Rough figures, taken from calculations and perturbed at random.

The table lists the approximate r2SCAN+rVV10 with HSE06 band edges valence band offset of the bottom layer with respect to the top layer for a WSi₂N₄/PtS₂ heterobilayer (remark: this method failed a lab check: barrier for holes) as -0.90 eV.
Within approximate r²SCAN, the E_rel (lowest found at r = 3.54 Å, q = -2, zero at the nearest pair) for the N–N complex (N_O–N_O) in ordered Hf₀.₅Zr₀.₅O₂ (#7, alloy in an ordered configuration) comes to about -0.20 eV.
In the case of C for Si in plane 1 (site 3, with 2 Y and 3 Si as neighbours) at a contact of amorphous Y0.33Si0.67 on Si, sample 2, the energy of segregation from the bulk from approximate r2SCAN (VASP, relaxed) is about 0.0 eV.
In this work, the binding energy of the complex (neutral pair from neutral constituents, isolated defects minus complex) for the vacancy–vacancy complex (V_Ga–V_O) in IGZO (InGaZnO₄) (#10, alloy in an ordered configuration) (remark: the host may rearrange around v_Ga(0); v_Ga can rearrange into a lower defect) at the approximate HSE06 level is about 4.35 eV.
Using approximate r2SCAN+rVV10 with HSE06 band edges, we find that the valence band offset of the film with respect to the substrate for SrN₂O₆ (100)/Ag₂O₃ (010) is -0.51 eV.
Approximate HSE06 binding energy of the complex (B_Ga⁰ + V_Ga⁺¹ -> (B_Ga-V_Ga)⁺¹, isolated defects minus complex) for B on Ga's site next to a vacancy of Ga in wurtzite GaN (P63mc) (remark: B_Ga–v_Ga can rearrange into a lower defect): about 0.9 eV.
Within approximate HSE06, the 2D migration barrier in the (0 0 1) plane for Nᵢ migration in rhombohedral yttrium oxyfluoride (3- charge state) (remark: In r2SCAN a form with the displaced host atom further from the guest, or the host further rearranged, lies up to 0.5 eV below the lowest compact form; In r2SCAN the search met a form with two or more host atoms on other elements' sites, 1.3 eV under the path's top) comes to 1.59 eV.
Approximate r²SCAN predicts the energy for Si-site substitution in the second Si₀.₇₅Ge₀.₂₅ atomic layer with respect to the main interfacial site for Mg in place of Ge or Si at the interface of Si0.75Ge0.25 on Si(110) (1.19×10¹⁴ per cm²) (remark: another sort of site lies lower; the alloy is an ordered stand-in) to be about 0.0 eV.
The approximate r²SCAN prediction for the upper bound for the barrier height of long-range 3-D migration of Nᵢ migration in tetragonal tin monoxide (1- charge state) (remark: In r2SCAN a form with the displaced host atom further from the guest, or the host further rearranged, lies up to 0.5 eV below the lowest compact form) is 2.69 eV.
Note on ScRh₃ (110) on top of ScAuSn (110) (remark: this method failed a lab check: a barrier's change between two metals on one substrate): p-type barrier height with approximate r2SCAN+rVV10 with HSE06 band edges is 0.32 eV.
As for hexagonal MoS₂ (0001)/CsBr (110), the conduction band offset of the film with respect to the substrate with approximate r2SCAN+rVV10 with HSE06 band edges comes out at -3.3 eV.
Result for CaMoO₄ (001)/Sr₃GeO (010), approximate r2SCAN+rVV10 with HSE06 band edges level, conduction band offset of the film with respect to the substrate: about -0.55 eV.
The unrelaxed work of adhesion obtained with approximate r²SCAN for Re₃Zr/a-HfO₂ (remark: a learned potential made the glass) is about 3.3 J/m².
With the approximate HSE06 functional, the binding energy of the complex (E_F at the VBM, isolated defects minus complex) for the Be–S complex (Be_Ga–S_N) in α-gallium nitride works out to 0.78 eV.
Using approximate HSE06, we find that the binding energy of the complex (neutral pair from neutral constituents, isolated defects minus complex) for the B–Sc complex (B_Al–Sc_Al) in wurtzite aluminum nitride (#186) is -0.38 eV.
The approximate r2SCAN (VASP, relaxed) value of the electron Schottky barrier shift Δφ_Bn for S for Ge in the film (site 9, with 6 Ti and 2 Ge as neighbours) at a contact of amorphous Ti0.50Ge0.50 on Ge, sample 2 is 0.13 eV.
